Rough figures, taken from calculations and perturbed at random

According to approximate DFT-HSE06, N on O's site next to S on O's site in monoclinic HfO2 in P21/c (remark: a level of N_O–S_O may be missing) has a binding energy (positive = bound) for (N(O)–S(O)) (q = +1) formed from N(O) (q = -1) + S(O) (q = +2) of 1.54 eV.

According to approximate DFT-HSE06, a vacancy of O next to a vacancy of O in alpha-Al2O3 in R-3c has a binding energy (positive = bound) for neutral defects of 0.53 eV.

According to approximate DFT-HSE06, boron replacing silicon in β-SiC has a (0/-) thermodynamic transition level above the valence band edge of -0.37 eV.

According to approximate DFT-HSE06, the complex formed by calcium replacing aluminum and calcium replacing aluminum in w-AlN has a (+/0) thermodynamic transition level above the valence band edge of 0.33 eV.